ML-r²SCAN and r²SCAN+rVV10 gives P2Te2Se (No. 166) an electronic permittivity of 31.7. ML-r²SCAN and r²SCAN+rVV10 gives GeO (Pmn21) an electronic permittivity of 5.88. ML-r²SCAN+U+rVV10 and HSE06 predicts that NaCo(SO4)F·2H2O (P21/m) has an electronic permittivity of 2.35. ML-r²SCAN+U and HSE06 gives ordered K0.875Na1.125O3 (No. 1) an electronic permittivity of 2.25. ML-r²SCANh gives praseodymium neodymium tungsten nitride (PrNdW2N6) (No. 11) an electronic permittivity of 6.52. ML-r2SCAN meta-GGA predicts that TiNbSbO6 (No. 1) has an electronic permittivity of 5.60. ML-HSE06, on the structure from r²SCAN+U gives HgAl2(AsO4)2(OH)2 (P21/c) an electronic permittivity in HSE06 of 3.08. ML-r2SCAN meta-GGA gives beryllium titanium tantalum oxide (Be2Ti3Ta2O12) (No. 2) an electronic permittivity by r2SCAN of 6.03. ML-HSE06 hybrid DFT predicts that strontium magnesium zinc oxide (SrMg30ZnO32) (No. 123) has an electronic permittivity of 3.02. ML-HSE06 hybrid DFT gives hafnium tin oxide (Hf2SnO5) (No. 160) an electronic permittivity of 4.54. ML-r²SCAN and r²SCAN+rVV10 predicts that AgCuHgSiS4 (No. 4) has an electronic permittivity of 7.51. ML-r2SCAN meta-GGA predicts that Hf2Mg5In5N11 (I4/m) has an electronic permittivity by r2SCAN of 6.68. ML-HSE06 hybrid DFT predicts that RbGe3NbS9 (No. 150) has an electronic permittivity of 5.13. ML-r2SCAN meta-GGA gives ordered Be2I0.5Br0.5N (No. 62) an electronic permittivity by r2SCAN of 4.20. ML-HSE06 hybrid DFT gives SrAl2GeO6 (No. 149) an electronic permittivity of 2.88. ML-r2SCAN meta-GGA predicts that PtF(AsF4) (No. 9) has an electronic permittivity of 2.84.